Approximate values: calculated results with some random noise added.

Checked the approximate r2SCAN meta-GGA peak energy of the highest guest-atom jump for vacancy-mediated scandium diffusion on the aluminum sublattice in corundum aluminum oxide (charge state -3) and got about 2.17 eV.
For WTeSe on HfS2, approximate r2SCAN+rVV10 with HSE06 band edges gives the ΔE_c (WTeSe relative to HfS2) as about 0.8 eV.
Approximate r2SCAN+rVV10 with HSE06 band edges ΔE_v (IrF3 relative to SiO2) for R-3c IrF3(01-12) on P3221 SiO2(10-10): 2.50 eV.
The approximate r2SCAN meta-GGA prediction for the E_b (In_Cd^• + In_Cd^• ⇌ (In_Cd-In_Cd)^••, > 0 is attractive) of the indium-indium pair (In_Cd–In_Cd) in zincblende cadmium telluride is -0.4 eV.
When silicon hopping between interstitial positions in wurtzite zinc(II) oxide (charge state +4) is treated with approximate r2SCAN meta-GGA, the barrier to migration along the (0 0 1) plane is about 2.35 eV.
Density functional theory with approximate r2SCAN+rVV10 with HSE06 band edges puts the hole barrier height for hexagonal Mo2GaC(0001) on trigonal CaMg2Sb2(0001) (remark: this method failed a lab check: a barrier's change between two metals on one substrate) at 0.9 eV.
Entry for Pmc21 ScAlN2(010) [wurtzite (10-10)] on Pna21 MgGeN2(100): approximate r2SCAN+rVV10 with HSE06 band edges ΔE_v (ScAlN2 relative to MgGeN2) = about -0.30 eV.
The ΔE_c (MoSSe relative to HfSSe) that approximate r2SCAN+rVV10 with HSE06 band edges assigns to monolayer MoSSe stacked on monolayer HfSSe is about 0.99 eV.
With exchange and correlation described by approximate r2SCAN meta-GGA, the unrelaxed work of adhesion for crystalline NbC/amorphous ZrO2 (remark: a learned potential made the glass) is 1.73 J/m².
If you need the (7+/5+) defect level above the top of the valence band for the fluorine-sulfur pair (F_O–S_O) in monoclinic hafnia (remark: F_O–S_O(+7) is lower with its parts further apart; F_O–S_O(+7) may not be converged; F_O–S_O(+5) may not be converged; a level of F_O–S_O may be missing), approximate HSE06 hybrid DFT gives 0.8 eV.
For Be on In's site next to Mg on In's site in zinc-blende InP (F-43m), we find the approximate HSE06 hybrid DFT E_b (neutral defects, > 0 is attractive) to be about 0.33 eV.
For the fluorine-nitrogen pair (F_O–N_O) in HfZrO4 (HZO) (No. 7, ordered alloy), the (2+/0) defect level above the top of the valence band at the approximate r2SCAN meta-GGA level of theory is 0.84 eV.
The approximate r2SCAN (VASP, relaxed) functional places the shift in the Schottky barrier for electrons for Al substituting for Si in plane 5 (site 3, 4 Si neighbors) at the a-Ti0.50Si0.50/Si interface, wide sample 3 at 0.5 eV.
Question: For indium substituted for aluminum or gallium at the interface between Al0.5Ga0.5As and the GaAs(001) substrate (incorporated dose: 1.56x10^14 at/cm2), what is the E(solute at interface) − E(solute in bulk GaAs) in approximate r2SCAN meta-GGA? Answer: about -0.06 eV.
With approximate HSE06 hybrid DFT, the (0/2-) defect level below the bottom of the conduction band for the aluminum-aluminum pair (Al_Si–Al_Si) in HfSiO4 (hafnium orthosilicate) (No. 141) is 6.70 eV.
